crystal  symmetry  theory  predicted energy band gap [eV]
InNbO3  P1, No. 1  ML-DFT-HSE06  1.18